Neural-network predictions for materials that may not exist (not simulated directly)

crystal; symmetry; functional; result
Au4PtIr3; No. 167; ML-r2SCAN meta-GGA; formation energy with SOC 0.16 eV per atom
In5S6; No. 12; ML-r2SCAN+rVV10; B 57 GPa
Hf2ZnSrTe6; No. 12; ML-r2SCAN meta-GGA; volume 35.0 A^3/atom
YZrTa2; P21/m; ML-r2SCAN meta-GGA; imaginary permittivity ε″ at 633 nm 18.3